Estimates, from a fitted model

Columns: ML-estimated total thermal conductivity [W/(m K)]; ML-estimated atomic volume Ω [Å^3]; ML-estimated bulk modulus [GPa]
LaH₆O₄F: 1.5 9.5 44.0
Si₃C₀.₇₄₂N₂.₉₆₈O₀.₂₂: 31 11.2 208
BaTeS2: 1.2 28 34.1
CdI: 0.74 34 20.0
Zn₃PtCl₁₀: 1.1 24 20.9
LaLi₃Sb₂: 2.4 23 43.6
Fe₁.₉₈Mg₀.₀₂SiO₄: 3.0 10.8 141
Rb₅Er₄Si₄O₁₆F: 1.4 15.0 93
Ga₄Sn₃: 10 24 53
Ca(KO)₂: 3.7 18.6 49.9
Dy₂Tl₆As₆Rh₃: 7.8 22 67
Mn₅Al₂VAsP₆: 3.5 14.8 105
ErCu4Bi3O10: 1.5 13.0 92
LiY₀.₂₁Yb₀.₇₉H₄: 3.5 9.7 40.7
Nd₂EuFeIn₂S₈: 1.0 23 63
H9OsS2N7: 2.2 10.3 14.5